Estimates, from a fitted model

Table. ML-estimated melting temperature T_m [K].
Mg$_{2}$Ag (space group Fddd) | 860
SbF5 | 370
Cs3NdBCl9 | 780